These notes report only estimates from a machine-learned model of what the named methods would give, not calculations or measurements. Some random noise has been added.

The ML-predicted DFT (r2SCAN) result for the work of separation after relaxation of the Sn (100)/C-terminated WC (0001) stack with 4.0 S atoms per square nanometre between the layers (remark: not checked against measurements) is 1.4 J/m².
For a system consisting of the Re (0001)/YVO4 (100) junction incorporating Zr at 1/2 monolayer coverage (remark: this method failed a lab check: a work of adhesion's change between two substrates), the ML-predicted r²SCAN+rVV10 relaxed work of separation is 2.4 J/m².
Result for Se on the Si sublattice where NiGe meets Si (100) (remark: an idealized interface), ML-predicted DFT (r2SCAN) level, segregation energy (negative when the best interface site is more stable than a site inside the semiconductor): -1.97 eV.
Going by ML-predicted DFT (r2SCAN), the relaxed work of separation for a film of Al (111) on MgB-terminated MgB2 (10-14) with 7.8 atoms of F per square nanometre at the interface (remark: not checked against measurements) should be 0.3 J/m².
What does ML-predicted DFT (r2SCAN) give for the best-site segregation energy of a substitutional Sn atom at the interface of BaGe6 (relaxed from COD 4341768) on Si (100) (remark: an idealized interface)? about -1.1 eV.
The ML-predicted hybrid DFT (HSE06) prediction for the complex binding energy for neutral pair from neutral constituents (> 0 is attractive) of the Br_O-F_i associate in ferroelectric orthorhombic HfO2 is about 3.4 eV.
For a substitutional In atom next to Pd at an interstitial site in germanium (Ge), we find the ML-predicted hybrid DFT (HSE06) binding energy (positive if they attract) (between neutral defects) to be 0.9 eV.
